# Estimates from a network trained on simulations for materials that may not exist (not first-principles results)

Compound, Space group, Case, Method, Remark, Transition level above valence band (0/-1) [eV]
Ba₂CaBi₂, "Cmc2₁, no. 36", point defect Li(Ca), ML-r2SCAN+rVV10 with HSE06 band edges, further charges may be stable, 0.08
Ge, "Fd3̄m, no. 227", point defect Al(Ge), ML-DFT-HSE06, further charges may be stable, 0.02
tetragonal Sr₂MgMoO₆, -, point defect Mg(Sr), ML-DD-RSH-CAM, further charges may be stable, 4.38
LaOF, "R3̄m, no. 166", point defect O(F), ML-DD-RSH-CAM, further charges may be stable, 2.13
BaMg₃(CO₃)₄, "P2₁2₁2₁, no. 19", point defect V(O), ML-r2SCAN with HSE06 band edges, further charges may be stable, 5.82
Mg₂ZnSeS₂, "Cmc2₁, no. 36", point defect N(S), ML-DFT-HSE06, further charges may be stable, 0.83
RuGe, "P2₁3, no. 198", point defect Sb(Ge), ML-DFT-HSE06, further charges may be stable, 0.59
Gd2O3, P-3m1, N on O's site, ML-r2SCAN with HSE06 band edges, further charges may be stable, 2.05
LiGe₂N₃, "Cmc2₁, no. 36", point defect Fe(Li), ML-r2SCAN with HSE06 band edges, further charges may be stable, 4.12
SrBiF₅, "C2/c, no. 15", point defect S(F), ML-DFT-HSE06, further charges may be stable, 2.42
RbCs₂BO₃, "Pmmn, no. 59", point defect N(O), ML-DD-RSH-CAM, further charges may be stable, 4.73
LiBa2TcN4, P21/m, Li vacancy, ML-DFT-HSE06, further charges may be stable, 0.53
NaLi₃SiO₄, "I4₁/a, no. 88", point defect N(O), ML-r2SCAN with HSE06 band edges, further charges may be stable, 3.20
Mg₂SnGeN₄, "Pmn2₁, no. 31", vanadium at the germanium position, ML-r2SCAN with HSE06 band edges, further charges may be stable, 3.03
SrBiHClO₃, "Pnma, no. 62", point defect V(Cl), ML-r2SCAN with HSE06 band edges, further charges may be stable, 3.82
Sr₃Ga₃SbGe₂O₁₄, "P321, no. 150", point defect Sc(Ga), ML-DFT-HSE06, further charges may be stable, 5.12